| crystal | symmetry | system | functional | result |
|---|---|---|---|---|
| AlP | P63/mmc | (11-22) surface | ML-RPBE | Ead of C using RPBE 3.4 eV |
| GaGe6Te8(0001) surface | R-3 | - | ML-DFT (r2SCAN) | ΔE_ads(NH3) at the r²SCAN level -0.7 eV |
| Bi4O5Se(2 1 0) surface | P4/nnc | - | ML-DFT (r2SCAN) | Ead of N using r²SCAN 2.1 eV |
| CaGe4(1 0 5) surface | Imma | - | an ML model of the study of adsorption in HSE06+D4 (starting from r2SCAN's structures) | HCOO adsorption energy (HSE06+D4) -2.5 eV |
| padmaite (BiPdSe) | - | (1 0 0) surface plane | an ML model of the study of adsorption in HSE06+D4 (starting from r2SCAN's structures) | S* adsorption energy ΔE_ads (hybrid DFT, HSE06+D4) 0.2 eV |
| AsMnNi(11-21) surface | P-62m | - | an ML model of the study of adsorption in HSE06 (starting from r2SCAN's structures) | E_ads(S) from HSE06 -1.5 eV |
| YMg4Fe | Cmmm | (110) surface | ML-RPBE | Ead of H using RPBE -0.3 eV |
| GePtZn2(0 2 1) surface | Cmcm | - | ML-RPBE | Ead of H using RPBE 0.1 eV |
| N8ScSi2Ti4(10-14) surface | R-3m | - | ML-RPBE | Ead of O using RPBE -0.4 eV |
| ErGaPt(0 0 1) surface | Pnma | - | ML-RPBE | Ead of C using RPBE 2.6 eV |
| CuSe2Y(1 0 1) surface | Imma | - | an ML model of the study of adsorption in HSE06+D4 (starting from r2SCAN's structures) | F* adsorption energy ΔE_ads (hybrid DFT, HSE06+D4) -0.4 eV |
| Hf2Ni2AlAs | I-42d | (110) surface | ML-RPBE | Ead of N using RPBE -1.6 eV |
| CsC2AsH6S2(1 1 0) surface | C2/c | - | ML-DFT (r2SCAN) | Ead of O using r²SCAN 1.8 eV |
| Bi3Te(0 0 1) surface | I4/mmm | - | ML-RPBE | Ead of H using RPBE 0.6 eV |
| NSnZr3(1 3 0) surface | Cmcm | - | an ML model of the study of adsorption in HSE06 (starting from r2SCAN's structures) | E_ads(H) from HSE06 -1.5 eV |
| CaSn2 | Cmmm | (132) surface | an ML model of the study of adsorption in HSE06+D4 (starting from r2SCAN's structures) | S* adsorption energy ΔE_ads (hybrid DFT, HSE06+D4) -1.6 eV |
| Co4FeTl3(1 1 0) surface | P4/mmm | - | an ML model of the study of adsorption in HSE06 (starting from r2SCAN's structures) | E_ads(F) from HSE06 -0.4 eV |
| As2Ga3Te2V(1 1 -1) surface | C2/m | - | ML-RPBE | Ead of N using RPBE 0.9 eV |
| SiTi4(0 0 1) surface | C2/m | - | an ML model of the study of adsorption in HSE06 (starting from r2SCAN+rVV10's structures) | HSE06 adsorption energy of CO -3.5 eV |
| Au11Ca6Mg6ReSn12(1 0 0) surface | Pm | - | ML-DFT (r2SCAN) | ΔE_ads(H2O) at the r²SCAN level -0.8 eV |
| NaRhPdSb | P4/nmm | (111) surface | ML-DFT (r2SCAN) | Ead of O using r²SCAN 0.7 eV |
| Cu3Te2(0 1 1) surface | P21/m | - | ML-DFT (r2SCAN) | ΔE_ads(CO) at the r²SCAN level -0.6 eV |
| B2Cr5Si(0 0 1) surface | I4/mcm | - | ML-RPBE | CO adsorption energy using the revised PBE functional of Hammer, Hansen and Nørskov -2.5 eV |
| IrMnRhV(1 0 1) surface | Pmmm | - | ML-RPBE | Ead of C using RPBE 1.6 eV |